ZnLa2O4 (space group R-3, rhombohedral)
functional: ML-r2SCAN+rVV10 shifted to the HSE06 gap
birefringence Δn at long wavelengths: 0.0241

LaAc3H12 (space group C2/m, monoclinic)
functional: ML-r2SCAN shifted to the HSE06 gap
birefringence Δn at long wavelengths: 0.031

ZnGa2Se2S2 (space group R-3m)
functional: ML-r2SCAN+rVV10 shifted to the HSE06 gap
birefringence Δn at long wavelengths: 0.061

CrF6 (space group C2/c)
functional: ML-r2SCAN+U+rVV10 shifted to the HSE06 gap
birefringence Δn at long wavelengths: 0.087

InLiCa2O3Se (space group P4/nmm, tetragonal)
functional: ML-r2SCAN shifted to the HSE06 gap
birefringence Δn at long wavelengths: 0.033

VSrO3F (space group P21/m, monoclinic)
functional: ML-r2SCAN shifted to the HSE06 gap
birefringence Δn at long wavelengths: 0.188

MnCs3F7 (space group Cm, monoclinic)
functional: ML-r2SCAN+U shifted to the HSE06 gap
birefringence Δn at long wavelengths: 0.0089

Se12H17OP (space group P21)
functional: ML-r2SCAN+rVV10 shifted to the HSE06 gap
birefringence Δn at long wavelengths: 0.159

HgGa4P4S (space group R3m)
functional: ML-r2SCAN shifted to the HSE06 gap
birefringence Δn at long wavelengths: 0.061

MnCu2Rb2F6 (space group Pccn, orthorhombic)
functional: ML-r2SCAN+U+rVV10 shifted to the HSE06 gap
birefringence Δn at long wavelengths: 0.043

Rb2CdPuTe4 (space group P2/m)
functional: ML-r2SCAN+rVV10 shifted to the HSE06 gap
birefringence Δn at long wavelengths: 0.60

C16H12Mg2S2 (space group P21/m, monoclinic)
functional: ML-r2SCAN+rVV10 shifted to the HSE06 gap
birefringence Δn at long wavelengths: 0.36